{"compound": "monoclinic SrGa2Sn3", "space_group": "No. 12", "method": "ML-DFT (r2SCAN)", "DOS(EF) [per eV per atom]": 0.31}
{"compound": "InAs/In0.625Al0.375As0.5Sb0.5 heterostructure, coherently strained to (001)-oriented InAs", "method": "ML-HSE06 + SOC", "estimated band gap Eg of the second layer [eV]": 0.8}